# A fitted model's guesses for real and hypothetical materials (not first-principles results)

ML-r²SCAN with HSE06's shift gives Mg$_{0.45}$Si$_{0.28}$Al$_{0.27}$O$_{1.415}$ glass (remark: a learned potential made the glass; this method failed a lab check) a predicted band gap energy by the Tauc method of 5.5 eV. ML-DFT-r2SCAN predicts that amorphous Fe87Li9P4 (remark: a learned potential made the glass) has a mass density of 6.9 g/cm^3. ML-HSE06 with spin–orbit coupling predicts that the interface of InAs$_{1-x}$P$_x$ (x = 0.875) with In$_x$Ga$_{1-x}$As (x = 0.25) grown on InP(001) (remark: this method failed a lab check) has a band offset CBM(In$_{0.25}$Ga$_{0.75}$As) − CBM(InAs$_{0.125}$P$_{0.875}$) of -0.2 eV. ML-DFT-r2SCAN predicts that Sc$_2$WGa$_3$ (P6$_3$/mmc) has a predicted band gap of 0.0 eV. ML-DFT-r2SCAN gives CsVO$_2$ (P6$_3$/mmc) a bulk elastic modulus of 95 GPa. ML-DFT-r2SCAN gives IrMg15 (P-6m2) a plasma frequency of 4.8 eV. ML-r²SCAN+rVV10 predicts that the Ag (111)–YB$_6$ (111) (calcium hexaboride type) interface (remark: this method failed a lab check) has an interfacial cleavage energy of 1.4 J/m^2. ML-DFT-r2SCAN gives a Pt/BeTe (001) Schottky contact an interfacial energy of -0.5 J/m^2. ML-r²SCAN+rVV10 predicts that Pmmn RuB2(001) on P63/mmc BaAlAs(10-10) (remark: this method failed a lab check) has a work of separation (WoS) of 1.9 J/m^2. ML-DFT-r2SCAN gives an amorphous SiO$_2$–HfO$_2$ dielectric stack incorporating a layer of Ra–Li–O with cation fractions of 75% Ra and 25% Li (remark: a learned potential made the glass; this method failed a lab check; the HfO2 is largely crystalline) a ΔVt of -1.18 V. ML-r²SCAN+rVV10 predicts that ordered K$_2$AgAs$_{0.5}$P$_{0.5}$ (Amm2) has a hole eff. mass of 2.9 mₑ. ML-DFT-r2SCAN gives TiV$_5$B$_8$ (P$\bar{4}$m2) a predicted band gap of 0.0 eV. ML-RPBE gives the (112) surface of Sr$_6$Al$_4$ZnSn$_7$ (C2/m) a ΔE_CH$_3$* (RPBE) of 0.4 eV. ML-r²SCAN+rVV10 gives Pm-3m SrTiO3(110) on P4/mmm CoPt(001), fit 2 (remark: this method failed a lab check) a work of separation (WoS) of 2.0 J/m^2. ML-DFT-HSE06 predicts that Sc2MgP (P63/mmc) has a predicted band gap of 0.0 eV. ML-GW (G0W0@r²SCAN) predicts that LuGeTe$_3$ (P$\bar{3}$1m) has a predicted band gap of 1.5 eV. ML-DFT-HSE06 gives the (110) surface of C$_5$H$_9$NO$_3$S (P$\bar{1}$) (from the bulk band edges) a valence band maximum below the vacuum level of 6.5 eV. ML-DFT-r2SCAN gives a neutral Si vacancy in La2Si2O7 (P21/m) (Si-rich) an energy of formation of 12.3 eV. ML-DFT-r2SCAN gives Li4Sc3SbS8 (R-3m) a high-frequency dielectric constant ε$_∞$ (r2SCAN) of 7.1. ML-DFT-r2SCAN predicts that a TiAl/In$_2$AsP (001) Schottky contact has an interfacial energy of 0.1 J/m^2. ML-DFT-HSE06 predicts that the (010) surface of SrY$_2$S$_2$Se$_2$ (Pmc2$_1$) (from the bulk band edges) has a valence band maximum below the vacuum level of 5.9 eV. ML-DFT-r2SCAN predicts that Ba$_2$ZnP$_2$ (Ibam) has a high-frequency dielectric constant ε$_∞$ (r2SCAN) of 8. ML-r²SCAN+rVV10 gives Ba and In on each other's sites in BaRhIn (P2$_1$/c) (charge: 0) an antisite pair formation energy (nearby sites) of 1.6 eV. ML-r²SCAN+rVV10 gives Ga$_{0.47}$In$_{0.34}$Zn$_{0.14}$Al$_{0.05}$O$_{1.43}$ glass (remark: a learned potential made the glass) an E$_{form}$ of -1.9 eV/atom. ML-DFT-r2SCAN gives La$_3$SbO$_3$ (C2/m) (remark: without LO-TO splitting) a top zone-centre optical mode of 466 cm^-1. an ML model of the study of a defect (r²SCAN, against HSE06's band edges) predicts that Mg in an interstitial position (Mg$_{\mathrm{i}}$) in Cu$_2$ZnO$_4$ (P$\bar{1}$) (remark: further charges may be stable) has an E$_{form}$ (mid-gap Fermi level, growth conditions favoring the defect) of 1.9 eV. ML-DFT-r2SCAN gives ZnNiPt$_2$O$_6$ (Cmmm) an isotopically pure average lattice thermal conductivity at 300 K (r2SCAN, BTE) of 25 W/(m·K). ML-r²SCAN+rVV10 gives C$_{15}$H$_9$Br$_3$N$_2$O$_4$S (P$\bar{1}$) a bulk elastic modulus of 13 GPa. ML-r²SCAN+U predicts that the Ac1 Cu1 O2 (01-12) surface (#166) has a valence band maximum below the vacuum level of 4.2 eV. ML-r²SCAN+rVV10 predicts that CoAlTe3 (P21/c) has a CBM effective mass of 1.3 mₑ. ML-r²SCAN+rVV10 with HSE06 band edges predicts that the P6$_3$/mmc Cd (10$\bar{1}$1)/Pmc2$_1$ AlGaN$_2$ (100) [wurtzite (11-20)] interface (remark: this method failed a lab check) has an n-SBH of 1.9 eV. ML-r²SCAN+rVV10 predicts that TaGeSe (P4/nmm) has a modulus of rigidity (G) of 42 GPa.